Rough figures, taken from calculations and perturbed at random

{"compound": "crystalline InGaZnO4, with Ga and Zn ordered in rows", "system": "complex of aluminum substituting for zinc and a fluorine interstitial", "method": "approximate HSE06", "remark": "the host may rearrange around Al_Zn–F_i(+1)", "thermodynamic charge transition level (+1/0) from the valence band [eV]": 0.12}
{"compound": "4H-SiC", "system": "nearest-neighbour pair of interstitial N and Cl at a site normally held by C", "method": "approximate HSE06", "0/-1 level relative to the VBM [eV]": 3.06}
{"compound": "C", "space_group": "Fd-3m", "system": "B on C's site next to B on C's site", "method": "approximate HSE06", "thermodynamic 0/-1 level above the valence band [eV]": 0.67}
{"compound": "alpha-quartz SiO2", "space_group": "P3221", "system": "P occupying one Si site directly beside a single C atom replacing O", "method": "approximate HSE06", "remark": "C_O–P_Si(-1) is lower with its parts further apart", "transition level above valence band (0/-1) [eV]": 5.5}
{"compound": "cubic BN", "system": "Be atom occupying a B site paired with a missing B atom", "method": "approximate HSE06", "remark": "Be_B–v_B can rearrange into a lower defect", "-1/-2 level, VBM-referenced [eV]": 2.66}
{"compound": "sinoite (Si2N2O)", "system": "V_N-H_i complex", "method": "approximate HSE06", "remark": "v_N–H_i(0) can rearrange into a lower defect; v_N–H_i can rearrange into a lower defect", "(0/-2) level measured from the valence band maximum [eV]": 5.07}
{"compound": "hafnon, HfSiO4", "system": "substitutional P on the Si site directly beside N substituting for O", "method": "approximate HSE06", "ε(+1/0) referenced to the valence band edge [eV]": 1.58}
{"compound": "hexagonal La2O3", "system": "Zr on La's site next to a vacancy of O", "method": "approximate HSE06", "location of ε(+2/+1) above the valence band edge [eV]": 3.98}
{"compound": "m-HfO2", "system": "Mg_Hf-Y_Hf complex", "method": "approximate HSE06", "transition level above valence band (-1/-3) [eV]": 1.19}
{"compound": "zinc-blende InP", "system": "Sn occupying one In site with Se on the P sublattice as its nearest neighbour", "method": "approximate HSE06", "+2/+1 level relative to the VBM [eV]": 1.1}
{"compound": "monoclinic Ga2O3", "system": "complex of a Fe_Ga substitution and indium in place of one gallium atom", "method": "approximate HSE06", "0/-1 level relative to the VBM [eV]": 3.56}
{"compound": "beta-Si3N4", "system": "C on N's site next to C on Si's site", "method": "approximate HSE06", "location of ε(-1/-3) above the valence band edge [eV]": 4.32}
{"compound": "Hf0.5Zr0.5O2 in hafnia's polar orthorhombic form, with Hf and Zr in alternate (001) planes", "system": "F replacing an O atom next to Ta at a Hf site", "method": "approximate HSE06", "transition level above valence band (+1/-2) [eV]": 4.67}
{"compound": "θ-Al2O3", "system": "Mg_Al-H_i complex", "method": "approximate HSE06", "ε(0/-2) above the valence band maximum [eV]": 4.85}
{"compound": "baddeleyite (ZrO2)", "system": "1NN complex of the Cl_O substitutional defect with an extra H atom between lattice sites", "method": "approximate HSE06", "transition level above valence band (+4/+2) [eV]": 0.51}
{"compound": "diamond cubic Si", "system": "Si vacancy and the S-on-Si substitution on neighbouring sites", "method": "approximate HSE06", "remark": "at or just beyond a band edge in HSE06", "ε(+2/+1) referenced to the valence band edge [eV]": -0.44}
{"compound": "bixbyite Sc2O3", "system": "F on O's site next to N on O's site", "method": "approximate HSE06", "transition level above valence band (0/-1) [eV]": 5.55}
{"compound": "bulk 2H-WSe2", "system": "substitutional Ta on the W site in the first coordination shell of an empty W lattice site", "method": "approximate HSE06", "0/-1 level, VBM-referenced [eV]": 0.26}
{"compound": "zinc-blende GaSb", "system": "vacancy of Ga next to interstitial H", "method": "approximate HSE06", "-1/-2 level relative to the VBM [eV]": 0.9}
{"compound": "zinc-blende GaP", "system": "O on P's site next to O on P's site", "method": "approximate HSE06", "remark": "the host may rearrange around O_P–O_P(0)", "transition level above valence band (+2/0) [eV]": 0.41}
{"compound": "rutile GeO2", "system": "F_O-V_O complex", "method": "approximate HSE06", "ε(+1/0) above the valence band maximum [eV]": 3.62}
{"compound": "fluorite CaF2", "system": "Y_Ca-H_i pair", "method": "approximate HSE06", "remark": "the host may rearrange around Y_Ca–H_i(-1); the host may rearrange around Y_Ca–H_i(-2)", "E(-1/-2) − E_VBM [eV]": 9.45}
{"compound": "wurtzite GaN", "system": "Si on Ga's site next to interstitial H", "method": "approximate HSE06", "transition level for +2/0 relative to the VBM [eV]": 1.77}
{"compound": "germanium", "system": "Ga atom occupying a Ge site next to the Ge vacancy", "method": "approximate HSE06", "-1/-2 level relative to the VBM [eV]": 0.24}